Calculated results with some random noise added

Compound, Symmetry, System, Theory, Remark, Result
monoclinic Ga2O3, -, O monovacancy in the first coordination shell of the O monovacancy, approximate HSE06, v_O–v_O(+4) has rearranged away from the named sites, transition level below conduction band (+4/+2) 1.38 eV
bixbyite In2O3, Ia-3, Zn_In substitutional defect in the first coordination shell of the Ga_In substitutional defect, approximate HSE06, -, charge-conserving binding energy for Ga_In(0) + Zn_In(0) → Ga_In–Zn_In(0) 0.7 eV
zinc-blende InP, -, Zn occupying one In site directly beside the C-on-P substitution, approximate HSE06, C_P–Zn_In(+2) can rearrange into a lower defect; the host may rearrange around C_P–Zn_In(+2), fixed-charge binding energy (q = +2) -0.09 eV
w-AlN, -, C on N's site next to Ti on Al's site, approximate HSE06, C_N–Ti_Al(+4) may not be converged, binding energy for C_N(+3) + Ti_Al(+1) → C_N–Ti_Al(+4) -1.21 eV
HfZrO4, Pc, "substitutional Y on the Zr site in the first coordination shell of W substituting for Hf, an ordered alloy", approximate HSE06, -, defect-pair binding energy for W_Hf(+2) + Y_Zr(-1) → W_Hf–Y_Zr(+1) 0.6 eV
SiC, F-43m, "Ag interstitial [+1], 3C", approximate HSE06, -, long-range migration barrier (in all three dimensions) 1.25 eV
diamond cubic Si, -, Bi on Si's site next to interstitial Ni, approximate HSE06, -, charge-neutral pair binding energy -0.8 eV
rock-salt MgO, -, Ti_Mg-V_Mg pair, approximate HSE06, -, complex binding energy for total charge +1 1.17 eV
α-Al2O3, -, lithium on the aluminum site, approximate HSE06, the host may rearrange around Li_Al(+2); the host may rearrange around Li_Al(+1), energy of the +2/+1 transition above the valence band top -0.02 eV
zinc-blende GaAs, F-43m, complex of the arsenic vacancy and a hydrogen interstitial, approximate HSE06, v_As–H_i can rearrange into a lower defect; v_As can rearrange into a lower defect, binding energy of the pair in charge state +2 1.76 eV
bixbyite Sc2O3, -, 1NN complex of substitutional N on the O site with the V_O defect, approximate HSE06, -, transition level above valence band (0/-1) 4.94 eV
zinc-blende GaSb, -, "Hf_int with charge +2, unpaired electrons: 2", approximate r2SCAN, "If the spin changes on the way, to 0 unpaired electrons, the barrier in r2SCAN could be as low as 1.38 eV", migration barrier (in all three dimensions) 1.63 eV
hexagonal La2O3, P-3m1, nearest-neighbour pair of substitutional Si on the La site and an interstitial H atom, approximate HSE06, -, transition level above valence band (0/-2) 4.68 eV
CuAu-type InGaAs2, -, "Be in place of one Ga atom paired with a V_As vacancy, an ordered alloy", approximate HSE06, -, defect-pair binding energy for Be_Ga(-1) + v_As(+1) → Be_Ga–v_As(0) 0.55 eV
InGaZnO4, P2/m, "complex of F on the O site and Si in place of one Ga atom, an ordered alloy", approximate HSE06, -, binding energy for E_F pinned at the conduction band's bottom -0.44 eV
C, Fd-3m, Al on C's site next to N on C's site, approximate HSE06, -, location of ε(-1/-2) above the valence band edge 5.22 eV
quartz-type GeO2, -, Li(i) in the +1 charge state, approximate r2SCAN, -, migration barrier (along [0 0 1]) 0.75 eV
bulk 2H-MoS2, -, N on S's site next to Re on Mo's site, approximate HSE06, the donor level of Re_Mo is probably too deep, neutral binding energy 0.81 eV
zinc-blende SiGe, -, "B on Si's site next to P on Ge's site, an ordered alloy", approximate HSE06, B_Si–P_Ge(0) can rearrange into a lower defect; B_Si(-1) can rearrange into a lower defect, binding energy of the 0 complex 0.24 eV
α-SnO, P4/nmm, Na on Sn's site next to Y on Sn's site, approximate HSE06, -, pair binding energy at total charge 0 0.04 eV
ZrSiO4, I41/amd, nearest-neighbour configuration of the V_Zr defect and H at an interstitial site, approximate HSE06, the host may rearrange around v_Zr–H_i(+1); the host may rearrange around v_Zr(0), energy released by the reaction v_Zr(0) + H_i(+1) → v_Zr–H_i(+1) 2.31 eV
alpha-Ge, -, substitutional B on the Ge site with the B-on-Ge substitution as its nearest neighbour, approximate HSE06, -, binding energy with the Fermi level at the conduction band's bottom -0.74 eV
monoclinic HfO2, P21/c, one H atom in an interstitial position and a single N interstitial on neighbouring sites, approximate HSE06, H_i–N_i can rearrange into a lower defect, transition level above valence band (+2/0) 2.52 eV
fluorite CaF2, -, interstitial F next to interstitial H, approximate HSE06, -, transition level above valence band (+1/0) 0.59 eV